Estimated by a model fitted to DFT

ML-estimated r2SCAN+rVV10 predicts that Pm-3m CuAu3(100) on P4/nmm ZrS(001) has a W_sep of 1.22 J/m2.

ML-estimated r2SCAN+rVV10 gives Fm-3m Cu(100) on Fm-3m Pb(100) a W_sep of 1.96 J/m2.

ML-estimated r2SCAN+rVV10 predicts that P-3m1 PtTe2(0001) on Pnma MoGe2(001) has a W_sep of 1.46 J/m2.

ML-estimated r2SCAN+rVV10 predicts that the cubic Ni3Ge(111)/tetragonal MoSi2(101) interface has a W_sep of 3.87 J/m2.

ML-estimated r2SCAN+rVV10 predicts that the monoclinic Ni3Sn4(001)/cubic LuMg(110) interface has a W_sep of 2.59 J/m2.

ML-estimated r2SCAN+rVV10 gives Im-3m V(110) on Cmcm Pd3Te2(110) a W_sep of 3.89 J/m2.

ML-estimated r2SCAN+rVV10 gives the tetragonal NbP(001)/hexagonal WSe2(0001) interface (remark: this method failed a lab check: work of separation) a W_sep of 1.5 J/m2.

ML-estimated r2SCAN+rVV10 predicts that the orthorhombic AuSn4(110)/trirutile MgSb2O6(001) interface (remark: this method failed a lab check: work of separation) has a W_sep of 2.16 J/m2.

ML-estimated r2SCAN+rVV10 predicts that the orthorhombic BaAg2(112)/cubic TiN(100) interface has a W_sep of 1.04 J/m2.

ML-estimated r2SCAN+rVV10 predicts that Pmmn RuB2(001) on I4/mmm VNi3(101) has a W_sep of 4.96 J/m2.

ML-estimated r2SCAN+rVV10 gives a film of Ag(001) on MoN(0001) (δ-MoN structure) (remark: this method has passed no lab check, and failed one on pairs that react) a W_sep of 1.87 J/m2.

ML-estimated r2SCAN+rVV10 predicts that the monoclinic MoO2(100)/rhombohedral IrF3(10-14) interface (remark: this method failed a lab check: work of separation) has a W_sep of 2.49 J/m2.